Estimates, from a fitted model

Columns: ML-estimated bulk modulus K [gigapascals]; ML-estimated Debye temperature θ_D [K]; ML-estimated linear thermal expansion coefficient [10⁻⁶ K⁻¹]; ML-estimated average atomic volume [Å³]
EuI3: 17.0 116 25.1 40
AlInO$_{4}$ (aluminum indium oxide): 194 562 6.7 10.7
KCaBr3: 18.5 176 32.5 33
Rb2GeIBr6Cl: 11.4 119 41.4 35
As$_{3}$Fe$_{3}$Mn$_{6}$P$_{2}$Zn$_{3}$: 98 340 14.9 14.1
Cs0.83Fe1.29Cd0.43Se2: 23.7 164 19.7 28
SrCa$_{5}$O$_{6}$ (strontium calcium oxide): 109 578 13.0 14.4
Sc0.11Ti0.89F3.5: 27.0 366 12.6 14.2
CaO$_{4}$ (calcium oxide): 48.3 388 18.7 13.4
Ba$_{2}$NiO$_{2}$Zn$_{2}$Se$_{2}$: 63 242 15.4 19.4
K3V2InO8: 49.0 353 21.0 15.6
HfTmGe: 96 266 9.9 22
KSe3: 15.7 171 32.5 29
CeRhAs$_{0.99}$Sm$_{0.01}$: 94 246 11.2 20
intermetallic Hf$_{7}$V$_{2}$Ga$_{2}$Ni: 122 250 9.1 18.8
Na$_{3}$ScCl$_{6}$ (sodium scandium chloride): 20.1 259 30.1 25
Gd$_{2}$Os$_{2}$O$_{7}$ (gadolinium osmium oxide): 192 414 5.8 12.3
BaNiC2: 58 293 11.4 19.0
titanium orthosilicate: 173 727 4.9 10.8
intermetallic Mo$_{0.42}$Rh$_{0.58}$: 280 437 7.6 14.3
CsSe (cesium selenide): 13.7 123 30.2 44
bismuth stannate: 167 406 8.1 13.4
NdFeAsO$_{0.95}$F$_{0.05}$: 95 318 13.4 16.9
Li$_{0.05}$Co$_{0.95}$O (lithium cobalt oxide): 173 505 13.3 9.6